Estimated by a model fitted to DFT

Compound	Theory	Remark	Result
RhTe(10-10) covered by TaC(100)	estimated r2SCAN+rVV10	-	work of separation per unit area 1.03 J/m²
Pm-3m SrHg(100) on Fm-3m NbN(100)	estimated r2SCAN+rVV10	-	work of separation per unit area 1.25 J/m²
monoclinic HfO2(10-1) covered by NiAs(10-10)	estimated r2SCAN+rVV10	this method failed a lab check: work of separation	work of separation per unit area 0.59 J/m²
Ca3PN(110) covered by SrAl4O7(001)	estimated r2SCAN+rVV10	-	work of separation per unit area 1.51 J/m²
YCu5(0001) covered by WN(10-10)	estimated r2SCAN+rVV10	-	work of separation per unit area 2.9 J/m²
Ir(001) on CdF2(111) (fluorite structure)	estimated r2SCAN+rVV10	this method failed a lab check: a work of adhesion's change between two substrates	interface separation energy 0.89 J/m²
TiSi2(021) (Cmcm) covered by Au(110)	estimated r2SCAN+rVV10	-	work of separation per unit area 2.59 J/m²
Fe(110) deposited on CrB-structured TaB(101)	estimated r2SCAN+rVV10	this method has passed no lab check, and failed one on pairs that react	interface separation energy 4.23 J/m²